Estimated by a model fitted to DFT

{"compound": "TiO2", "space_group": "P42/mnm", "system": "Co migration by the interstitial mechanism, rutile, charge +2", "method": "estimated r2SCAN", "activation energy for migration [eV]": 1.16}
{"compound": "wurtzite AlN", "system": "first-neighbour pair formed by the Sc_Al substitutional defect and one Cd atom in place of a host Al atom", "method": "surrogate HSE06", "remark": "shallow levels aren't counted", "transition level for 0/-1 relative to the VBM [eV]": 0.95}
{"compound": "o-HfO2", "space_group": "Pca21", "system": "titanium atom occupying a hafnium site paired with a Be_i interstitial", "method": "ML-estimated HSE06", "binding energy in the neutral charge state [eV]": 1.26}
{"compound": "Si-I", "system": "Bi on Si's site next to interstitial K", "method": "surrogate HSE06", "binding energy (positive if they attract) (Fermi level at the valence band's top) [eV]": -0.32}
{"compound": "hafnon, HfSiO4", "system": "nearest-neighbour pair of an empty Si lattice site and the Mo_Si substitutional defect", "method": "estimated HSE06", "Fermi-level-dependent binding energy at the conduction band's bottom [eV]": -1.7}
{"compound": "monoclinic ZrO2", "space_group": "P21/c", "system": "Ta at a site normally held by Zr in the first coordination shell of the Be-on-Zr substitution", "method": "ML-HSE06", "remark": "shallow levels aren't counted", "charge transition level (+2/+1) below the conduction band minimum [eV]": 4.59}
{"compound": "HfZrO4", "space_group": "Pc", "system": "extra O atom between lattice sites immediately neighbouring substitutional Mg on the Zr site, an ordered alloy", "method": "ML-estimated HSE06", "binding energy for E_F pinned at the host's own trapped hole's level [eV]": 0.51}
{"compound": "SnO", "system": "Co(i) in the +2 charge state, tetragonal", "method": "estimated r2SCAN", "diffusion barrier [eV]": 0.73}
{"compound": "zinc-blende CdTe", "system": "Ag on Cd's site next to Br on Te's site", "method": "ML-estimated HSE06", "E_B (neutral) [eV]": 1.9}
{"compound": "β-Ga2O3", "system": "Nb on the Ga site next to a Ga vacancy", "method": "surrogate HSE06", "remark": "shallow levels aren't counted", "transition level for 0/-1 relative to the VBM [eV]": 1.49}
{"compound": "zinc-blende ZnS", "space_group": "F-43m", "system": "nearest-neighbor pair of a vacancy on the zinc site and substitutional niobium on the zinc sublattice", "method": "estimated HSE06", "stabilization energy of the pair in Nb_Zn(+1) + v_Zn(-2) → Nb_Zn–v_Zn(-1) [eV]": 1.02}
{"compound": "α-Al2O3", "system": "Na_i-O_i complex", "method": "estimated HSE06", "remark": "shallow levels aren't counted", "+2/+1 ionization level above the VBM [eV]": 0.75}